ML estimates for known or invented materials (not simulated directly)

ML-r2SCAN run on cubic Au2Sr [Fd-3m] (remark: without LO-TO splitting) finished: ω_max(Γ) = 131 cm⁻¹
ML-HSEsol run on Na2CdGeSe4 [I-42m] (remark: without LO-TO splitting) finished: ω_max(Γ) = 283 cm⁻¹
ML-r2SCAN+rVV10 run on NaBr3 [Pnma] (remark: without LO-TO splitting) finished: ω_max(Γ) = 224 cm⁻¹
ML-r2SCAN run on monoclinic Cu2Ga2Ge4O13 [P21/m] (remark: without LO-TO splitting) finished: ω_max(Γ) = 931 cm⁻¹
ML-r2SCAN run on RbLa2F7 [Cmmm] (remark: without LO-TO splitting) finished: ω_max(Γ) = 438 cm⁻¹
ML-r2SCAN run on NdMg2TaN4 [Pmn21] (remark: without LO-TO splitting) finished: ω_max(Γ) = 828 cm⁻¹
ML-r2SCAN run on triclinic CSi7Ti8 [P-1] (remark: without LO-TO splitting) finished: ω_max(Γ) = 591 cm⁻¹
ML-r2SCAN run on tetragonal As2Cu4O [I4/mmm] (remark: without LO-TO splitting) finished: ω_max(Γ) = 412 cm⁻¹